Estimated by a model fitted to DFT

Within surrogate HSE06, a boron substitutional on tin next to a potassium substitutional on tin in rutile tin dioxide (remark: shallow levels aren't counted) is found to have an ε(-3/-4) − Ev of 2.47 eV. A substitutional cobalt atom next to a substitutional sulfur atom in diamond (carbon) was studied in estimated HSE06 (remark: shallow levels aren't counted), where its ε(+1/0) − Ev equals 3.64 eV. A tantalum substitutional on hafnium next to carbon at an interstitial site in monoclinic hafnium oxide (P2_1/c) was studied in ML-predicted HSE06 (remark: shallow levels aren't counted), where its ε(+1/-1) − Ev equals 3.22 eV. Within ML-predicted HSE06, Li on Si's site next to interstitial H in Si2N2O (Cmc21) (remark: shallow levels aren't counted) is found to have an ε(-2/-4) − Ev of 6.41 eV. Within ML-predicted HSE06, a calcium substitutional on yttrium next to carbon at an interstitial site in cubic yttrium oxide (Ia-3) (remark: shallow levels aren't counted) is found to have an ε(+3/+1) − Ev of 2.75 eV. A molybdenum substitutional on aluminum next to a sulfur substitutional on oxygen in θ-alumina was studied in ML-predicted HSE06 (remark: shallow levels aren't counted), where its ε(+3/+2) − Ev equals 1.02 eV. Within ML-predicted HSE06, Sr on Si's site next to Zn on Hf's site in HfSiO4 (I41/amd) (remark: shallow levels aren't counted) is found to have an ε(+2/+1) − Ev of 0.33 eV. Within estimated HSE06, N on O's site next to interstitial Na in rutile TiO2 (P42/mnm) (remark: shallow levels aren't counted) is found to have an ε(+6/0) − Ev of 1.53 eV.